# Approximate values from a learned model (not first-principles results)

## hexagonal TaSi₂(0001) grown on tetragonal Cr₅B₃(001)
ML-r2SCAN+rVV10 results
remark: this method failed a lab check
separation work: 5.81 J/m2

## bcc W(111) grown on tetragonal CdAs₂(100)
ML-r2SCAN+rVV10 results
remark: this method failed a lab check
separation work: 3.10 J/m2

## cubic Ni₃Ge(100) grown on bcc Mo(100)
ML-r2SCAN+rVV10 results
remark: this method failed a lab check
separation work: 5.20 J/m2

## monoclinic MoO₂(101̄) grown on orthorhombic Bi₂SiO₅(100)
ML-r2SCAN+rVV10 results
remark: this method failed a lab check
separation work: 1.99 J/m2

## cubic SrF₂(110) grown on orthorhombic Ba₂ZnBi₂(110)
ML-r2SCAN+rVV10 results
remark: this method failed a lab check
separation work: 0.57 J/m2

## cubic Pd₃Sn(100) grown on hexagonal Sc₂O₂S(0001)
ML-r2SCAN+rVV10 results
remark: this method failed a lab check
separation work: 1.09 J/m2

## tetragonal ZnP₂(001) grown on antiperovskite Sr₃BiN(110)
ML-r2SCAN+rVV10 results
remark: this method failed a lab check
separation work: 0.90 J/m2

## L10 MnPt(001) grown on trigonal TiS₂(0001)
ML-r2SCAN+rVV10 results
remark: this method failed a lab check
separation work: 1.89 J/m2

## Im-3m Na(100) on Pm-3m CoAl(100), fit 2
ML-r2SCAN+rVV10 results
remark: this method failed a lab check
separation work: 1.65 J/m2

## body-centered tetragonal In(101) grown on L-Mg₂NF(001)
ML-r2SCAN+rVV10 results
remark: this method failed a lab check
separation work: 0.76 J/m2

## cubic AuZn(110) grown on tetragonal Ba₄As₂O(001)
ML-r2SCAN+rVV10 results
remark: this method failed a lab check
separation work: 1.11 J/m2

## orthorhombic PtGe₂(010) grown on hexagonal MoTe₂(0001)
ML-r2SCAN+rVV10 results
remark: this method failed a lab check
separation work: 0.53 J/m2

## Fm-3m BaS(100) on Cmcm BaPd(010)
ML-r2SCAN+rVV10 results
remark: this method failed a lab check
separation work: 0.65 J/m2

## rhombohedral RbHoO₂(101̄4) grown on orthorhombic ZnSiN₂(010)
ML-r2SCAN+rVV10 results
remark: this method failed a lab check
separation work: 1.54 J/m2

## Fm-3m K2SnCl6(100) on Pnma SrCO3(101)
ML-r2SCAN+rVV10 results
remark: this method failed a lab check
separation work: 0.34 J/m2

## P63/mmc Ti3Al(10-10) on I41/a BaWO4(001)
ML-r2SCAN+rVV10 results
remark: this method failed a lab check
separation work: 1.97 J/m2

## tetragonal TiAl₃(001) grown on rhombohedral RbTmS₂(101̄4)
ML-r2SCAN+rVV10 results
remark: this method failed a lab check
separation work: 0.94 J/m2

## hexagonal Sc₅Si₃(0001) grown on rhombohedral ScAlCO(101̄1)
ML-r2SCAN+rVV10 results
remark: this method failed a lab check
separation work: 2.43 J/m2

## cubic HfPdSn(100) grown on tetragonal WO₃(001)
ML-r2SCAN+rVV10 results
remark: this method failed a lab check
separation work: 1.58 J/m2

## tetragonal SnO₂(100) grown on tetragonal PaAs₂(001), lattice match 2
ML-r2SCAN+rVV10 results
remark: this method failed a lab check
separation work: 1.34 J/m2

## cubic La₂O₃(110) grown on tetragonal HfO₂(101), lattice match 3
ML-r2SCAN+rVV10 results
remark: this method failed a lab check
separation work: 1.60 J/m2

## orthorhombic V₂B₃(010) grown on anti-Ruddlesden–Popper Ca₄Bi₂O(001)
ML-r2SCAN+rVV10 results
remark: this method failed a lab check
separation work: 1.63 J/m2

## Pm-3m VTc(100) on Fm-3m Cu(111)
ML-r2SCAN+rVV10 results
remark: this method failed a lab check
separation work: 3.71 J/m2

## Pnma GeSe(100) on P42/mnm NiF2(101)
ML-r2SCAN+rVV10 results
remark: this method failed a lab check
separation work: 0.41 J/m2